A fitted model's guesses (not first-principles results).

| Crystal | Space group | Theory | Result |
|---|---|---|---|
| LaIr2 on AlGaN2(10-10) | - | ML-DFT-r2SCAN | interfacial energy σ 1.26 J/m² |
| Tm2Ni2Al | P4/mbm | ML-DFT-r2SCAN | bulk resistivity at room temperature 28.4 μΩ-cm |